Learned estimates of DFT results

Formula; Space group; Theory; Plasma frequency along the direction where it is highest [eV]
NiGa2Al; Cmcm; ML-DFT-r2SCAN; 6.22
SrYAs; I4/mmm; ML-r²SCAN+rVV10; 3.19
CuSn2Sb4As5; I4/mmm; ML-DFT-r2SCAN; 6.98
Sc9Mn2Cu4Ni9; Pm; ML-DFT-r2SCAN; 2.94
PdSnSe4; R-3m; ML-r²SCAN+rVV10; 0.98
La2GeRh3P4; P-4m2; ML-DFT-r2SCAN; 3.82
BaLa3Mg4Si5Sn; P63/mmc; ML-DFT-r2SCAN; 2.74
ordered ScNi2In0.5Ga0.5; P-3m1; ML-DFT-r2SCAN; 4.89